Estimates, from a fitted model

# ML-estimated transverse velocity [km/s]; ML-estimated highest zone-centre phonon frequency [cm⁻¹]; ML-estimated thermal conductivity λ [W/(m K)]
ZnGeSb2: 2.32 237 7.4
Ni0.99Pd0.01Au1.25Sb: 1.64 215 26.7
BiAgF4: 1.60 408 0.60
CuMn4Sb6O14: 2.07 705 2.44
Mg1.88Be0.12Si0.79Ge0.2Sb0.01: 4.59 332 3.34
Mn2SiNi (P6_3/mmc): 3.48 344 10.6
Ag3Mn3Dy3K2S10: 2.22 318 1.01
Ag3As0.4Sb0.6S3: 1.14 355 0.252
Cu0.23Ag0.77InTe2: 1.59 179 1.29